Output of a DFT surrogate for known or invented materials:

With ML-r²SCAN, we obtain for Ca8SiAs3Te4 (R-3m, No. 166) an estimated band gap of 0.0 eV.
Calculations on Mo(110) on Si3N4(10−10) (α-silicon nitride structure) with ML-r²SCAN+rVV10 with HSE06 band edges yield an n-type SBH of 3.6 eV.
Calculations on one nickel and one cobalt atom with their lattice sites swapped in Ni7CoSi8 (P-1, No. 2) (charge: 0) with ML-r²SCAN yield a close anti-site pair energy of 0.1 eV.
Calculations on the (103) surface plane of Sc2Se2MoIn (P4/mmm, No. 123) with ML-PBEsol yield a work function φ of 3.8 eV.
Calculations on the fluorine vacancy in LuAlO2F2 (C2/c, No. 15) with ML-DD-RSH-CAM (remark: further charges may be stable) yield a transition level ε(0/+) measured from the VBM of 6.7 eV.
With ML-HSE06, we obtain for the (100) surface plane of AgBeGaTe3 (Cm, No. 8) (from the bulk band edges) an ionisation energy of 5.0 eV.
With ML-LDA, we obtain for Be3MoN4 (Pmn2_1, No. 31) a bulk modulus B of 205 GPa.
With ML-r²SCAN, we obtain for ZrH2WAu2O8 (P-1, No. 2) a modulus of rigidity (G) of 28 GPa.